formula, space group, system, functional, remark, result
magnesium silicon phosphide, "I-42d, no. 122", "substitutional Al impurity at the Mg site (Al_{Mg}), defect formation energy minimized over growth conditions", ML-r2SCAN with HSE06 band edges, further charges may be stable, formation energy with the Fermi level at midgap 0.05 eV
CuSb2Ir, P4mm, (101) surface, an ML model of the study of adsorption in HSE06 (starting from r2SCAN's structures), -, HSE06 ΔE_ads(H) -0.42 eV